Estimated by a model fitted to DFT

With surrogate r²SCAN+rVV10, we obtain for P63/mmc Co(10-10) on Pmmn Cu3Al(001) a W_sep of 4.18 J/m2.
Calculations on Co2B(110) [I4/mcm]/MgCu2(100) [Fd-3m] with surrogate r²SCAN+rVV10 yield a W_sep of 3.52 J/m2.
Calculations on Li3P(10-10) [P63/mmc]/SrCuAs(0001) [P63/mmc] with surrogate r²SCAN+rVV10 yield a W_sep of 1.38 J/m2.
With surrogate r²SCAN+rVV10, we obtain for PtSi(101) [Pnma]/TaIr3(110) [Pm-3m] a W_sep of 4.6 J/m2.
With surrogate r²SCAN+rVV10, we obtain for B-type pentoxide-type Nb2O5(100) covered by Pt3Sn(111) (remark: this method failed a lab check: a work of adhesion's change between two substrates) a W_sep of 0.93 J/m2.
With surrogate r²SCAN+rVV10, we obtain for Cu3Al(100) [Pmmn]/WP2(010) [Cmc21] a W_sep of 1.93 J/m2.
With surrogate r²SCAN+rVV10, we obtain for CuInSe2(110) [I-42d]/SrTiO3(100) [Pm-3m] a W_sep of 0.65 J/m2.
Calculations on InTe(110) [Fm-3m]/Mo5Si3(110) [I4/mcm] with surrogate r²SCAN+rVV10 yield a W_sep of 2.24 J/m2.
Calculations on Ir(110) [Fm-3m]/Hf3Si2(100) [P4/mbm] with surrogate r²SCAN+rVV10 yield a W_sep of 6.02 J/m2.
Calculations on Fd-3m LuRh2(111) on Fd-3m LaMg2(100) with surrogate r²SCAN+rVV10 yield a W_sep of 3.48 J/m2.
Calculations on RuAs2(010) [Pnnm]/LiO(0001) [P63/mmc] with surrogate r²SCAN+rVV10 yield a W_sep of 2.2 J/m2.
Calculations on Pm-3m YZn(111) on P63/mmc Er(10-10) with surrogate r²SCAN+rVV10 yield a W_sep of 2.45 J/m2.
With surrogate r²SCAN+rVV10, we obtain for NiSb(10-11) [P63/mmc]/Pd3Sn(100) [Pm-3m] a W_sep of 3.22 J/m2.
With surrogate r²SCAN+rVV10, we obtain for SrSnO3(001) [Pnma]/SrCl2(110) [Fm-3m] a W_sep of 0.69 J/m2.
Calculations on WSi2(001) [I4/mmm]/PbClF(001) [P4/nmm] with surrogate r²SCAN+rVV10 (remark: this method failed a lab check: work of separation) yield a W_sep of 0.44 J/m2.
With surrogate r²SCAN+rVV10, we obtain for Ag(100) [Fm-3m]/InS(100) [Pnnm] (remark: this method failed a lab check: work of separation) a W_sep of 0.74 J/m2.